Approximate values: calculated results with some random noise added.

Turning to bismuth occupying the germanium site at the interface of GaAs grown on (001)-oriented germanium (incorporated dose: 1.55x10^14 at/cm2), the approximate HSE06 energy relative to the main interface site (in place of Ge, in the first atomic layer of Ge) amounts to about 0.0 eV.
The approximate r2SCAN value of the energy relative to the main interface site (in place of Ga, in the fourth atomic layer of GaSb) for Al in place of Ga at the interface of InAs on GaSb(001) (1.33×10¹⁴ per cm²) is 0.05 eV.
For the energy relative to the main interface site (in place of Ge, in the second atomic layer of Ge) of Ga in place of Ge or Si at the interface of Ge on Si(001) (1.69×10¹⁴ per cm²), approximate HSE06 yields -0.01 eV.
The table lists the approximate r2SCAN energy relative to the main interface site (as an interstitial, in the interface) for an interstitial bromine impurity at the film-substrate interface of Si0.5Ge0.5 on Ge(001) (incorporated dose: 1.55x10^14 at/cm2) (remark: the alloy is an ordered stand-in) as 0.03 eV.
When Se_As at the In0.25Ga0.75As/GaAs(001) interface (incorporated dose: 1.56x10^14 at/cm2) is treated with approximate r2SCAN, the energy relative to the main interface site (in place of As, in the interior of GaAs) is 0.1 eV.
With approximate r2SCAN, the energy relative to the main interface site (in place of Ge, in the interior of Si0.5Ge0.5) for the Si0.5Ge0.5/Si(110) heterostructure with an interfacial Ge or Si atom replaced by P (incorporated dose: 1.19x10^14 at/cm2) (remark: the alloy is an ordered stand-in) is 0.01 eV.
The approximate r2SCAN number for the energy relative to the main interface site (in place of Ge, in the interior of Ge) of Zn in place of Ge or Si at the interface of Si0.5Ge0.5 on Ge(001) (1.55×10¹⁴ per cm²) (remark: the alloy is an ordered stand-in) is about -0.02 eV.
Property: energy relative to the main interface site (in place of Al, in the interior of AlAs); system: a substitutional Fe impurity (Al or Ga site) at the AlAs/GaAs(001) interface (incorporated dose: 1.56x10^14 at/cm2); approximate HSE06 value: about 0.03 eV.
For Zn_Ge or Zn_Si at the Ge/Si0.25Ge0.75(001) heterointerface (incorporated dose: 1.59x10^14 at/cm2) (remark: the alloy is an ordered stand-in), approximate r2SCAN gives the energy relative to the main interface site (in place of Si, in the sixth atomic layer of Si0.25Ge0.75) as 0.12 eV.
